amorphous SnO2 on GaP; ML-r²SCAN with hybrid band edges (remark: a learned potential made the glass; this method failed a lab check); conduction-band offset ΔE_c (barrier for electrons) -1.6 eV
stannum indium sulfide (space group R3m); ML-DD-RSH-CAM with spin-orbit coupling; predicted band gap 1.6 eV
Ga14O20S (space group Ima2), (112) surface; ML-r²SCAN; ionisation energy 6.7 eV
Sn(100) on Sc-ended ScB2(11−21) (aluminium diboride structure); ML-r²SCAN+rVV10 (remark: this method failed a lab check); reversible work per unit area to separate the interface into two free surfaces 1.7 J/m^2
Sc2CdGe2 (space group P4/mbm), (100) surface; ML-r²SCAN; surface energy σ 1.1 J/m^2
Mg2Nb4V8C3O17 (space group P4/mmm), (102) surface; ML-r²SCAN; electron work function 3.6 eV
potassium lanthanum fluoride (KLa3F10) (space group Fm-3m); ML-r²SCAN (remark: without LO-TO splitting); highest Γ-point phonon frequency 443 1/cm
monolayer MoSSe (S side down) on TiC(100); ML-r²SCAN+rVV10; W_ad (unrelaxed) 0.5 J/m^2
Sr6Al5Ag13Sn6Au3 (space group Imm2), (101) surface; ML-r²SCAN; surface energy σ 0.8 J/m^2
Y2NiAu3Ga4 intermetallic (space group P63mc); ML-r²SCAN; formation energy from the elements -0.7 eV atom⁻¹
amorphous silicon yttrium titanium oxynitride (Si0.69Y0.24Ti0.07O0.979N0.6); an ML model of a learned potential; ρ 3.4 g/cm3
amorphous In0.73Ge0.21S0.06; ML-r²SCAN (remark: a learned potential made the glass); ε(0) 28
SrPd3Ga9 intermetallic (space group C2/m); ML-r²SCAN; Drude plasma energy ħΩ_p 4.6 eV
bilayer ZrUS4; ML-r²SCAN+rVV10 (remark: this method failed a lab check); energy per unit area required to separate the layers 0.29 J/m^2
amorphous Te0.66Li0.27Si0.07; ML-r²SCAN+rVV10 (remark: a learned potential made the glass); energy of formation ΔE_f -0.3 eV atom⁻¹
Mg(0001) [P63/mmc]/AlP(110) [F-43m] interface; ML-r²SCAN+rVV10 (remark: this method failed a lab check); work per unit area to separate the interface into two free surfaces 1.0 J/m^2